The point defect V(Hf)^0 in LaHfIr2Al in No. 119 (Hf-rich limit) was studied in ML-r2SCAN, where its formation energy E_f equals 2.8 eV.
amorphous 37.9Bi2O3·62.1SiO2 was studied in ML-r2SCAN+rVV10 (remark: a learned potential made the glass), where its E-modulus equals 55 GPa.
Within ML-r2SCAN, Sr4MgTe5 in Pc (at 300 K) is found to have an isotopically pure lattice thermal conductivity of 1.7 W/(m·K).
The (10-10) surface of CuSb in P-3m1 was studied in ML-PBEsol, where its work function Φ equals 4.5 eV.